{"formula": "RbDyS2", "sg": "R-3m", "xc": "ML-r2SCAN+rVV10", "vibrational free energy at 50 K [meV/atom]": 29}
{"formula": "Zn3Al", "sg": "Pmmn", "xc": "ML-r²SCAN", "vibrational free energy at 50 K [meV/atom]": 26}
{"formula": "Ca2AgTiO4", "sg": "P4/mmm", "xc": "ML-r²SCAN", "vibrational free energy at 50 K [meV/atom]": 54}
{"formula": "Cu3MnO6", "sg": "P21/c", "xc": "ML-r2SCAN+U", "vibrational free energy at 50 K [meV/atom]": 68}
{"formula": "LaYPdSe3", "sg": "P21/m", "xc": "ML-r2SCAN+rVV10", "vibrational free energy at 50 K [meV/atom]": 22}
{"formula": "H23C20IN2Cl2", "sg": "P1", "xc": "ML-r2SCAN+rVV10", "vibrational free energy at 50 K [meV/atom]": 208}
{"formula": "PtAs2S6", "sg": "C2", "xc": "ML-r2SCAN+rVV10", "vibrational free energy at 50 K [meV/atom]": 43}
{"formula": "CsSrI3", "sg": "Pnma", "xc": "ML-r2SCAN+rVV10", "vibrational free energy at 50 K [meV/atom]": 9}
{"formula": "SrSe", "sg": "P63/mmc", "xc": "ML-r²SCAN", "vibrational free energy at 50 K [meV/atom]": 21}
{"formula": "Mn3Zn4HgSe8", "sg": "P4122", "xc": "ML-r2SCAN+rVV10", "vibrational free energy at 50 K [meV/atom]": 25}
{"formula": "LuTaO4", "sg": "P21/c", "xc": "ML-r2SCAN+U", "vibrational free energy at 50 K [meV/atom]": 65}
{"formula": "Zr2Zn2Ag2O7", "sg": "P-1", "xc": "ML-r2SCAN+U", "vibrational free energy at 50 K [meV/atom]": 55}
{"formula": "Co2TiSr", "sg": "Fm-3m", "xc": "ML-r²SCAN", "vibrational free energy at 50 K [meV/atom]": 29}
{"formula": "Cs2MgF4", "sg": "I4/mmm", "xc": "ML-r²SCAN", "vibrational free energy at 50 K [meV/atom]": 37}
{"formula": "Rh2MoO6", "sg": "Pbcn", "xc": "ML-r2SCAN+U", "vibrational free energy at 50 K [meV/atom]": 75}
{"formula": "Co2CuSn", "sg": "Fm-3m", "xc": "ML-r²SCAN", "vibrational free energy at 50 K [meV/atom]": 31}
{"formula": "Be3O2S", "sg": "P-1", "xc": "ML-r2SCAN+rVV10", "vibrational free energy at 50 K [meV/atom]": 99}
{"formula": "BaNiO2", "sg": "Cmcm", "xc": "ML-r²SCAN", "vibrational free energy at 50 K [meV/atom]": 54}
{"formula": "Na2MnSiGe2Te5S2", "sg": "C2/c", "xc": "ML-r²SCAN", "vibrational free energy at 50 K [meV/atom]": 26}
{"formula": "Pt5GaSi", "sg": "P6/mmm", "xc": "ML-r²SCAN", "vibrational free energy at 50 K [meV/atom]": 27}
{"formula": "LaCuCdS3", "sg": "P21/m", "xc": "ML-r²SCAN", "vibrational free energy at 50 K [meV/atom]": 29}
{"formula": "PaCo2Si2", "sg": "I4/mmm", "xc": "ML-r2SCAN+rVV10", "vibrational free energy at 50 K [meV/atom]": 45}
{"formula": "SrNiCr2O8", "sg": "R-3", "xc": "ML-r2SCAN+U", "vibrational free energy at 50 K [meV/atom]": 74}
{"formula": "BeP", "sg": "Pnma", "xc": "ML-r²SCAN", "vibrational free energy at 50 K [meV/atom]": 72}